Estimates, from a fitted model

For each compound: ML-estimated photoemission threshold [eV]; ML-estimated shear modulus [GPa]; ML-estimated average atomic volume [Å³]
Cd$_{3}$SnSeS$_{4}$, 6.61 16.6 25.2
NiK$_{2}$P, 2.37 11.8 25.7
CLi$_{5}$N$_{2}$O$_{3}$Sn, 5.30 37.5 10.26
Tl$_{2}$Ge$_{2}$Se$_{3}$S, 5.48 9.6 27.0
Sm0.92Y0.08N, 3.69 97 15.92
Rb$_{5}$Zr$_{2}$Cl$_{13}$, 7.35 7.6 30.0
CoCl, 6.37 14.3 18.67
BaInTeF (P4/nmm), 4.04 17.6 28.0